Estimates, from a fitted model

For each compound: ML-estimated static dielectric constant; ML-estimated Debye characteristic temperature [kelvins]
Na$_2$PdO$_2$: 10.3 373
MgN$_2$O$_6$: 4.45 355
CaMg$_3$Te$_3$O$_{11}$: 10.3 401
SrTi$_{0.3}$Sn$_{0.7}$O$_3$: 28.6 519
CoFeO$_2$: 13.4 460
Ba$_2$Ge$_2$O$_9$SiSn: 11.9 349
Ba$_{0.4}$Cd$_{0.6}$MnSe$_3$ (Pnma): 16.2 203
Sr$_2$EuNbO$_6$: 31.5 405
TbTiNbO$_6$: 28.3 481
CuEuSiO$_4$(OH): 10.6 421
B$_2$Eu$_2$Li$_2$O$_{10}$Te (P2$_1$/c): 11.4 447
PdTe$_2$O$_5$: 10.1 238
Sm$_2$PdO$_4$: 17.8 384
GdIrTaS$_6$ (Pnma): 18.5 260
TaPBi$_2$O$_8$: 43.9 319
K$_3$YbZr$_2$O$_7$: 16.6 405
Rb$_2$PtN$_2$Br$_2$O$_4$: 5.3 152
SrIrO2S: 14.0 289
LiCuNb3O9: 28.3 474
CaLaInO$_4$ (I4/mmm): 22.6 421
CdSiH$_2$O$_4$: 7.2 393
Sr$_2$TeO$_3$: 11.6 317
MgAs2: 13.3 267
Hf$_{0.25}$Zr$_{0.25}$V$_{0.0375}$Sn$_{0.25}$Ti$_{0.2125}$O$_2$: 29.7 494